amorphous Si-Ti-O (cation ratio Si:Ti = 72:28) by ML-r²SCAN (remark: a learned potential made the glass) => ε(0) 5.9
amorphous As-S-Ge-Se (24 at.% S, 14 at.% Ge and 12 at.% Se, balance As) by ML-r²SCAN (remark: a learned potential made the glass) => ε(0) 11
amorphous Si83Al12B5 oxynitride with 41% N by ML-r²SCAN (remark: a learned potential made the glass) => ε(0) 6.0
amorphous ITZO (Sn:Zn:In = 77:14:9) by ML-r²SCAN (remark: a learned potential made the glass) => ε(0) 15
amorphous Ti67Fe33 oxynitride with 68% N by ML-r²SCAN (remark: a learned potential made the glass) => ε(0) 30
amorphous SiAlZrBON (17.5 at.% Si, 8.6 at.% Al, 6 at.% Zr, 5.2 at.% B, 52.7 at.% O and 10 at.% N) by ML-r²SCAN (remark: a learned potential made the glass) => ε(0) 7.3
amorphous germanium silicon zinc oxide (Si/(Ge+Si+Zn) = 0.33, Zn/(Ge+Si+Zn) = 0.21) by ML-r²SCAN (remark: a learned potential made the glass) => ε(0) 6.3
amorphous Hf47Al43Si10 oxide by ML-r²SCAN (remark: a learned potential made the glass) => ε(0) 13
amorphous Si-N-Ni-H (27 at.% N, 15 at.% Ni and 5 at.% H, balance Si, 2.424 g/cm3) by ML-r²SCAN (remark: a learned potential made the glass) => ε(0) 13
amorphous titanium tungsten hafnium oxide (W/(Ti+W+Hf) = 0.24, Hf/(Ti+W+Hf) = 0.17) by ML-r²SCAN (remark: a learned potential made the glass) => ε(0) 21
amorphous La38Ti33Sn29 oxide by ML-r²SCAN (remark: a learned potential made the glass) => ε(0) 21
amorphous SiBiYON (27.2 at.% Si, 6.4 at.% Bi, 4.2 at.% Y, 46 at.% O and 16.2 at.% N) by ML-r²SCAN (remark: a learned potential made the glass) => ε(0) 9